| Formula | Space group | Method | Result |
|---|---|---|---|
| In4Pd2ZnSr | Amm2 | ML-r2SCAN meta-GGA | intensity reflection coefficient at 550 nm 60.9 % |
| Mn2BiRaO5 | P4/mmm | ML-r2SCAN+U | bare Drude plasma energy 2.37 eV |
| Pm-3m ZrRh3(111) on C2/m BiSe2(100) | - | ML-r2SCAN+rVV10 | minimum interfacial distance 2.41 Å |
| AlErBaO4 | I4mm | ML-r2SCAN meta-GGA | conduction-band polaron mass 1.03 m_0 |
| RuCu4Hf | F-43m | ML-r2SCAN meta-GGA | fraction of incident sunlight absorbed by an opaque specimen 38.6 % |
| In6Co | Fm-3m | ML-r2SCAN meta-GGA | MFA critical temperature Tc 214 K |
| VNa2CsO4 | I-42m | ML-HSE06 hybrid DFT | estimated electronic band gap Eg with SOC included 5.35 eV |
| LiNa2CsBr4 | Cmcm | ML-r2SCAN+rVV10 shifted to the HSE06 gap | estimated E_onset − Eg 0.078 eV |
| Sc6Bi5As | C2/m | ML-r2SCAN+rVV10 | VLT (10 nm film) 26.8 % |
| TaScCa2O6 | P21/c | ML-r2SCAN meta-GGA | universal anisotropy index A^U 0.058 |
| W5CuCoMg2O16 | P-1 | ML-r2SCAN+U | density ρ 7.73 g/cm^3 |
| Y2GaAuC | P4/mmm | ML-r2SCAN meta-GGA | elastic tensor component C66 44.6 GPa |
| NbMo5B4 | P4/m | ML-r2SCAN meta-GGA | interband contribution to ε2 at 1 eV 45.8 |
| VZn2O6 | C2/c | ML-r2SCAN+U | optical anisotropy Δn (589 nm) 0.172 |
| YbSi2Ni2Ge | C2/c | ML-r2SCAN meta-GGA | interband contribution to ε2 at 0.75 eV 48.8 |
| Zr2InN(0001) [P63/mmc] covered by LiTl(110) [Pm-3m] | - | ML-r2SCAN+rVV10 | contact potential difference Φ(LiTl) − Φ(Zr2InN) -0.95 eV |